Learned estimates of DFT results for known or invented materials (not simulated directly):

ML-r2SCAN+rVV10 run on trigonal SnSe2 [#164], (11-20) slab finished: predicted surface bandgap Eg = 0.68 eV
ML-r2SCAN+U run on Ba3TiPt2O9 [P-3m1], (0001) surface finished: predicted surface bandgap Eg = 0.98 eV
ML-r²SCAN run on orthorhombic LiSiB6 [#74], (001) slab finished: predicted surface bandgap Eg = 0.25 eV
ML-r²SCAN run on cubic Nb2ZrO7 [#205], (100) slab finished: predicted surface bandgap Eg = 3.22 eV
ML-r²SCAN run on Na5Br2Cl3 [P21], (001) surface finished: predicted surface bandgap Eg = 4.99 eV
ML-r2SCAN+rVV10 run on orthorhombic GaSr2NaSe4 [#31], (010) slab finished: predicted surface bandgap Eg = 2.37 eV
ML-r2SCAN+rVV10 run on tetragonal ThPd2S4 [#88], (110) slab finished: predicted surface bandgap Eg = 0.63 eV
ML-r²SCAN run on orthorhombic NaBa(CO3)(OH) [#31], (100) slab finished: predicted surface bandgap Eg = 4.29 eV
ML-r2SCAN+U run on KFeO2 [P63/mmc], (10-11) surface finished: predicted surface bandgap Eg = 1.85 eV
ML-r²SCAN run on orthorhombic ZnGeAsP [#24], (011) slab finished: predicted surface bandgap Eg = 0.77 eV
ML-r2SCAN+rVV10 run on CoAl2Cr3S8 [R3m], (01-15) surface finished: predicted surface bandgap Eg = 0.28 eV
ML-r²SCAN run on triclinic Bi2Hg3Mg4As16 [#2], (101) slab finished: predicted surface bandgap Eg = 0.50 eV
ML-r2SCAN+rVV10 run on trigonal MgGe4S5 [#156], (11-20) slab finished: predicted surface bandgap Eg = 0.84 eV
ML-r2SCAN+rVV10 run on C8H8Br2CoN2S2 [C2/c], (10-1) surface finished: predicted surface bandgap Eg = 1.25 eV
ML-r2SCAN+rVV10 run on tetragonal ordered MgTe0.5Se0.5 [#122], (001) slab finished: predicted surface bandgap Eg = 2.48 eV
ML-r²SCAN run on triclinic Hf2Ba3B6O16 [#2], (121) slab finished: predicted surface bandgap Eg = 4.56 eV
ML-r²SCAN run on trigonal IrNa2F6 [#164], (01-11) slab finished: predicted surface bandgap Eg = 0.42 eV
ML-r²SCAN run on CoInO3 [Pna21], (010) surface finished: predicted surface bandgap Eg = 0.84 eV
ML-r2SCAN+U run on monoclinic Mn2Sr2PbSi4O14 [#5], (100) slab finished: predicted surface bandgap Eg = 1.71 eV
ML-r2SCAN+U run on kieserite-type CoSO4·H2O, (30-2) slab finished: predicted surface bandgap Eg = 3.39 eV
ML-r²SCAN run on rhombohedral NiMgPr2O6 [#148], (01-12) slab (remark: 4f levels left out) finished: predicted surface bandgap Eg = 0.95 eV
ML-r²SCAN run on orthorhombic MgAgPO4 [#62], (100) slab finished: predicted surface bandgap Eg = 2.39 eV
ML-r²SCAN run on triclinic Sn2ThHf2N2O7 [#1], (01-1) slab finished: predicted surface bandgap Eg = 1.78 eV
ML-r2SCAN+U run on Ca7Mn13O35 [C2], (100) surface finished: predicted surface bandgap Eg = 0.77 eV
ML-r2SCAN+U run on CuNbF6 [P-1], (011) surface finished: predicted surface bandgap Eg = 0.85 eV
ML-r²SCAN run on CuSnF6 [P-1], (100) surface finished: predicted surface bandgap Eg = 0.82 eV
ML-r2SCAN+rVV10 run on LaAgTeSe [R-3m], (0001) surface finished: predicted surface bandgap Eg = 1.66 eV
ML-r2SCAN+U run on monoclinic Ti2C2O7 [#12], (021) slab finished: predicted surface bandgap Eg = 1.55 eV
ML-r²SCAN run on tetragonal TiSnO3 [#99], (101) slab finished: predicted surface bandgap Eg = 1.51 eV
ML-r²SCAN run on AcMg2S4 [P4/nnc], (110) surface finished: predicted surface bandgap Eg = 1.74 eV
ML-r²SCAN run on monoclinic LaBaBS4 [#11], (12-2) slab finished: predicted surface bandgap Eg = 2.54 eV
ML-r²SCAN run on tetragonal NiK2RbO2 [#139], (100) slab finished: predicted surface bandgap Eg = 0.68 eV